Approximate values from a learned model for real and hypothetical materials (not calculations):

When strontium magnesium hydride (Sr2MgH6) (P-3m1) is calculated with ML-r²SCAN+rVV10, the bulk modulus K is 47.0 GPa.
We ran ML-r²SCAN+rVV10 on monolayer MoSi2N4 on a Pd(100) electrode and found that its unrelaxed work of adhesion is 0.70 J/m2.